# A fitted model's guesses for known or invented materials (not calculations)

Calculations on rhombohedral Rb2GeI2Br2 in R-3m, no. 166 with ML-HSE06+D3 yield a predicted Eg^SOC of 2.31 eV.

With ML-HSE06, we obtain for tetragonal AgCd2GaSe4 in I-42m, no. 121 a predicted Eg^SOC of 1.40 eV.